Surrogate-model predictions

| Crystal | Space group | System | Functional | Remark | Result |
|---|---|---|---|---|---|
| alpha-quartz SiO2 | P3221 | one As atom in place of a host O atom in the first coordination shell of a single Al atom replacing Si | estimated HSE06 | shallow levels aren't counted | E(+1/0) − E_VBM 2.65 eV |
| polar orthorhombic HfO2 | - | nearest-neighbour configuration of W on the Hf sublattice and K occupying one Hf site | ML-HSE06 | shallow levels aren't counted | transition level above valence band (-7/-8) 6.07 eV |
| bixbyite In2O3 | - | Be on In's site next to Hf on In's site | ML-estimated HSE06 | shallow levels aren't counted | ε(+1/0) − E_V 0.82 eV |